Neural-network predictions for materials that may not exist (not first-principles results):

ML-HSE06 predicts that a NaSr3SbO6(10-11) slab in No. 167 (from the bulk band edges) has an ionization potential of 5.3 eV. ML-r2SCAN predicts that a Ca2BeSnSe4(001) slab in No. 121 (from the bulk band edges) has an ionization potential of 4.5 eV. ML-r2SCAN predicts that a DyBi2O4Cl(001) slab in No. 123 (from the bulk band edges) (remark: 4f levels left out) has an ionization potential of 7.0 eV. ML-r2SCAN gives a RaSiO3(100) slab in No. 14 (from the bulk band edges) an ionization potential of 6.0 eV. ML-HSE06 predicts that a Tb4NdHf3B3O18(001) slab in No. 6 (from the bulk band edges) (remark: 4f levels left out) has an ionization potential of 7.2 eV. ML-HSE06 predicts that an Ag2CdSiTe2S2(100) slab in No. 5 (from the bulk band edges) has an ionization potential of 5.3 eV. ML-HSE06 predicts that a Na2MnRh2S6(100) slab in No. 12 (from the bulk band edges) has an ionization potential of 4.9 eV. ML-r2SCAN gives a CaTi(BO3)2(100) slab in No. 54 (from the bulk band edges) an ionization potential of 7.4 eV. ML-HSE06 predicts that an ordered Zn5NiTe0.5Se5.5(102) slab in No. 122 (from the bulk band edges) has an ionization potential of 6.0 eV. ML-r2SCAN+rVV10 predicts that a PtO2(001) slab in No. 61 (from the bulk band edges) has an ionization potential of 7.5 eV. ML-HSE06 predicts that a Cu2BeSnS4(102) slab in No. 121 (from the bulk band edges) has an ionization potential of 5.9 eV. ML-r2SCAN predicts that a Hf2N2Te(103) slab in No. 139 (from the bulk band edges) has an ionization potential of 4.5 eV. ML-r2SCAN predicts that the (001) surface of Bi2ZnTiMoO9 in Cm (from the bulk band edges) has an ionization potential of 6.8 eV. ML-HSE06 predicts that a ScInSe3(310) slab in No. 36 (from the bulk band edges) has an ionization potential of 6.1 eV. ML-r2SCAN gives a KNaTiO3(010) slab in No. 15 (from the bulk band edges) an ionization potential of 4.1 eV. ML-r2SCAN+U predicts that a CrV(P2O7)2(10-1) slab in No. 1 (from the bulk band edges) has an ionization potential of 8.4 eV.